Rough figures, taken from calculations and perturbed at random

B occupying one Si site immediately neighbouring Be on the Si sublattice in 4H-SiC was studied in approximate HSE06, where its binding energy (positive if they attract) (between neutral defects) equals 0.94 eV.
Within approximate HSE06, the N_O-Zn_Ga complex in InGaZnO4 (P2/m) (an ordered alloy) (remark: the host may rearrange around N_O–Zn_Ga(+2); the host may rearrange around N_O(+3); N_O(+3) may not be converged) is found to have a defect-pair binding energy for N_O(+3) + Zn_Ga(-1) → N_O–Zn_Ga(+2) of 1.69 eV.
Within approximate HSE06, In on Si's site next to In on Si's site in Si-I is found to have a binding energy associated with In_Si(-1) + In_Si(0) → In_Si–In_Si(-1) of 0.21 eV.
Within approximate HSE06, P on S's site next to Ti on Mo's site in molybdenite (MoS2) (P63/mmc) (remark: P_S–Ti_Mo(-3) may not be converged) is found to have a fixed-charge binding energy (q = -3) of -1.26 eV.
Within approximate HSE06, C on Al's site next to Ca on Al's site in α-Al2O3 (R-3c) (remark: the host may rearrange around C_Al–Ca_Al(+2)) is found to have a binding energy of the complex formed via C_Al(+1) + Ca_Al(+1) → C_Al–Ca_Al(+2) of 1.09 eV.
Within approximate HSE06, Ti on Ga's site next to Zr on Ga's site in β-Ga2O3 is found to have a binding energy when E_F lies at the conduction band's bottom of 0.11 eV.
Within approximate HSE06, the C-on-N substitution adjacent to a single Ti atom replacing Al in wurtzite AlN is found to have a binding energy (positive if they attract) (C_N(-1) + Ti_Al(+1) → C_N–Ti_Al(0)) of 1.47 eV.
N on the O sublattice paired with Hf at a site normally held by Al at nearest-neighbour distance in rhombohedral perovskite LaAlO3 was studied in approximate HSE06, where its binding energy associated with Hf_Al(+1) + N_O(-1) → Hf_Al–N_O(0) equals 0.3 eV.
Within approximate HSE06, a complex of substitutional Ag on the Zn sublattice and Na at a Zn site in wurtzite ZnO (remark: a level of Na_Zn may be missing) is found to have a binding energy, neutral complex from neutral partners of 0.42 eV.
Within approximate HSE06, a vacancy on the N site beside Ti replacing a Si atom in beta-Si3N4 (P63/m) is found to have a binding energy of the complex formed via Ti_Si(-1) + v_N(-1) → Ti_Si–v_N(-2) of 1.66 eV.
The nearest-neighbour pair of the Li-on-Ga substitution and one C atom in place of a host N atom in wurtzite GaN was studied in approximate HSE06 (remark: C_N–Li_Ga can rearrange into a lower defect), where its defect-pair binding energy for C_N(+1) + Li_Ga(0) → C_N–Li_Ga(+1) equals 3.2 eV.
A nearest-neighbor pair of an extra, interstitial H atom and Sr in place of one Hf atom in HfZrO4 (Pc) (an ordered alloy) was studied in approximate HSE06, where its binding energy for all-neutral constituents equals 4.78 eV.